Estimates for ideal, clean interfaces

* Zr (0001) deposited on B-terminated MoB2 (0001): ML-estimated r2SCAN+rVV10 (remark: this method has passed no lab check, and failed one on pairs that react) W_sep 5.79 J m-2
* film of TaP (103) on SmSI (0001): ML-estimated r2SCAN+rVV10 (remark: this method failed a lab check: work of separation) W_sep 0.23 J m-2
* AgMg (110) deposited on zinc blende-type SiC (110): ML-estimated r2SCAN+rVV10 (remark: this method failed its lab check) W_sep 2.02 J m-2
* film of RuB2 (001) on Au (100): ML-estimated r2SCAN+rVV10 W_sep 3.13 J m-2
* film of Nb5Si3 (110) on CoSi (110): ML-estimated r2SCAN+rVV10 W_sep 3.84 J m-2
* film of CoSi (100) on MnO (100): ML-estimated r2SCAN+rVV10 (remark: this method failed a lab check: work of separation) W_sep 1.88 J m-2
* I4/mmm HfH2(112) on P213 PdGa(100): ML-estimated r2SCAN+rVV10 W_sep 2.69 J m-2
* NiAl (110) deposited on NaTaO3 (120): ML-estimated r2SCAN+rVV10 (remark: this method failed a lab check: a work of adhesion's change between two substrates) W_sep 0.76 J m-2
* film of MoP2 (010) on CaZn2P2 (10-11): ML-estimated r2SCAN+rVV10 (remark: this method failed a lab check: work of separation) W_sep 0.72 J m-2
* film of α-W (111) on GaSb (111)B: ML-estimated r2SCAN+rVV10 (remark: this method failed a lab check: work of separation) W_sep 3.44 J m-2
* film of HgCdO2 (11-1) on CuAlSe2 (110): ML-estimated r2SCAN+rVV10 W_sep 1.21 J m-2
* film of Hf3Te2 (001) on PtP2 (100): ML-estimated r2SCAN+rVV10 (remark: this method failed a lab check: work of separation) W_sep 0.54 J m-2
* film of NdPt2 (100) on Sr2TiO4 (001): ML-estimated r2SCAN+rVV10 (remark: this method failed a lab check: work of separation) W_sep 1.65 J m-2
* I-42m Cu2HgGeS4(110) on P-3m1 BaMg2P2(0001): ML-estimated r2SCAN+rVV10 W_sep 0.93 J m-2
* film of HfRu (100) on Nb3Te (100): ML-estimated r2SCAN+rVV10 W_sep 4.57 J m-2
* film of Li2AgSb (100) on AuI (001): ML-estimated r2SCAN+rVV10 W_sep 0.47 J m-2